Surrogate-model predictions

Task: estimate the ML-predicted HSE06 result for C at a site normally held by Zn immediately neighbouring N at an interstitial site in cubic ZnSe.
Answer: complex binding energy for total charge -1 1.56 eV

Task: estimate the surrogate HSE06 result for the nearest-neighbour pair of interstitial Na and substitutional I on the O site in α-Al2O3.
Answer: stabilization energy of the pair in I_O(-1) + Na_i(-1) → I_O–Na_i(-2) 0.91 eV

Q: What does ML-predicted HSE06 give for the Fe_In-Ga_In pair in cubic In2O3 (remark: shallow levels aren't counted)?
A: The thermodynamic charge transition level (+2/+1) from the valence band is 0.18 eV.

Q: What does estimated HSE06 give for a Li_In substitution paired with a Sn_In substitution in zinc-blende InP (remark: shallow levels aren't counted)?
A: The transition level below conduction band (0/-1) is 1.21 eV.

Q: What does surrogate HSE06 give for the 1NN complex of substitutional Cl on the As site with P on the Ga sublattice in zinc-blende GaAs?
A: The binding energy at E_F = the conduction band's bottom is 1.35 eV.

Q: What does ML-estimated HSE06 give for Fe substituting for Sr paired with a Cr_i interstitial in antiferrodistortive SrTiO3 (remark: shallow levels aren't counted)?
A: The position of the 0/-1 level above the VBM is 3.25 eV.

Task: estimate the ML-predicted HSE06 result for the complex formed by Zn on a lattice site and an interstitial vanadium atom in Ge.
Answer: association energy (n-type limit, EF = Ec, isolated defects minus complex) 0.85 eV

Task: estimate the ML-estimated HSE06 result for the V_Hf-Fe_i complex in monoclinic HfO2.
Answer: defect-pair binding energy for v_Hf(-3) + Fe_i(+2) → v_Hf–Fe_i(-1) 5.21 eV

Q: What does ML-predicted HSE06 give for Si at an Al site paired with a Ni interstitial in wurtzite AlN (remark: shallow levels aren't counted)?
A: The thermodynamic charge transition level (+3/+2) from the valence band is 0.44 eV.

Q: What does estimated HSE06 give for Br on N's site next to Ga on N's site in wurtzite GaN?
A: The binding energy with the Fermi level at the conduction band's bottom is 1.2 eV.

Q: What does surrogate HSE06 give for C on the B sublattice as a nearest neighbour of Mg on the B sublattice in BN [F-43m]?
A: The binding energy for all-neutral constituents is 5.8 eV.

Q: What does surrogate HSE06 give for a hafnium atom occupying an yttrium site next to a K_i interstitial in bixbyite Y2O3?
A: The binding energy (positive if they attract) (between neutral defects) is 0.65 eV.

Q: What does ML-estimated HSE06 give for an Al_Ce substitution next to Mo substituting for Ce in ceria (CeO2) [Fm-3m]?
A: The binding energy (positive if they attract) (between neutral defects) is 2.36 eV.

Q: What does surrogate HSE06 give for P on Si's site next to interstitial Fe in silicon?
A: The pair binding energy (P_Si(+1) + Fe_i(+1) → P_Si–Fe_i(+2)) is -0.47 eV.

Task: estimate the ML-estimated r2SCAN result for mobile interstitial F in charge state -1 in ZnS (zinc-blende).
Answer: kinetic barrier to long-range diffusion 1.24 eV

Task: estimate the ML-estimated HSE06 result for the N_i-Ni_i complex in diamond.
Answer: charge-conserving binding energy for N_i(-1) + Ni_i(0) → N_i–Ni_i(-1) 2.14 eV

Q: What does surrogate r2SCAN give for Ta migration by the interstitial mechanism in MoS2 [P63/mmc] (bulk 2H, charge +3)?
A: The diffusion barrier is 1.48 eV.

Q: What does surrogate r2SCAN give for interstitially diffusing Y in charge state +3 in LaAlO3 (rhombohedral)?
A: The activation energy for migration is 2.03 eV.

Q: What does ML-estimated r2SCAN give for Sc on the Ni site paired with a Ni vacancy in fcc Ni?
A: The activation energy for migration is 1.35 eV.

Q: What does estimated HSE06 give for the Zn-on-Ga substitution next to one C atom in place of a host Ga atom in β-Ga2O3 [C2/m] (remark: shallow levels aren't counted)?
A: The +2/+1 level below the conduction band minimum is 3.71 eV.

Task: estimate the ML-HSE06 result for the Ga_Mg substitutional defect and the K_i defect on neighbouring sites in rock-salt MgO.
Answer: binding energy for E_F pinned at mid-gap -0.29 eV

Task: estimate the ML-estimated HSE06 result for a complex of substitutional Sc on the Zr sublattice and Si substituting for O in monoclinic ZrO2 [P21/c] (remark: shallow levels aren't counted).
Answer: transition level above valence band (-1/-2) 3.58 eV

Task: estimate the ML-estimated HSE06 result for a complex of a tantalum atom occupying a silicon site and a hydrogen atom at an interstitial site in β-Si3N4.
Answer: binding energy (positive if they attract) (Ta_Si(0) + H_i(-1) → Ta_Si–H_i(-1)) 1.16 eV

Task: estimate the ML-estimated r²SCAN result for interstitial vanadium diffusion in AlAs (aluminium arsenide) [F$\bar{4}$3m, #216] (zinc-blende, charge state +2).
Answer: migration barrier 1.61 eV

Task: estimate the ML-HSE06 result for the As_Be-K_i complex in wurtzite BeO [P63mc] (remark: shallow levels aren't counted).
Answer: energy of the +3/+2 transition below the conduction band bottom 7.66 eV

Q: What does ML-HSE06 give for zinc substituting for zirconium beside iron substituting for hafnium in Hf0.5Zr0.5O2 in hafnia's polar orthorhombic form, with Hf and Zr in alternate (001) planes (remark: shallow levels aren't counted)?
A: The charge transition level (+2/+1) below the conduction band minimum is 5.16 eV.

Task: estimate the ML-predicted HSE06 result for Ca on Zn's site next to a vacancy of Zn in wurtzite ZnO (remark: shallow levels aren't counted).
Answer: transition level below conduction band (0/-1) 1.73 eV

Q: What does ML-estimated HSE06 give for the nearest-neighbour pair of a single Li atom replacing Si and P substituting for O in α-quartz SiO2 (remark: shallow levels aren't counted)?
A: The location of ε(-3/-4) above the valence band edge is 6.65 eV.

Task: estimate the ML-r2SCAN result for Lu_Si + V_Si complex with charge +1 in 4H-SiC.
Answer: migration barrier 5.79 eV

Task: estimate the ML-r2SCAN result for F_i in rock-salt TiC.
Answer: long-range migration barrier 2.74 eV

Task: estimate the estimated HSE06 result for a complex of Mg in place of one Ga atom and a F_i interstitial in InGaZnO4 [P2/m] (an ordered alloy).
Answer: binding energy with pair and constituents neutral 0.98 eV

Q: What does ML-predicted HSE06 give for Ga on the Si sublattice adjacent to C occupying one Ge site in zinc-blende SiGe [F-43m] (an ordered alloy)?
A: The binding energy of the -1 complex is 0.35 eV.